Machine-learning estimates, not calculations

At the ML-HSE06 level, the Sb_Si-Cr_i complex in zinc-blende SiGe (space group F-43m) (an ordered alloy) (remark: shallow levels aren't counted) shows a ε(+1/0) referenced to the valence band edge of 1.02 eV.
According to surrogate HSE06, Be in place of one Ga atom next to Sr on the Ga site in zinc-blende GaAs (remark: shallow levels aren't counted) has a -1/-2 charge-state transition energy above the VBM of 0.51 eV.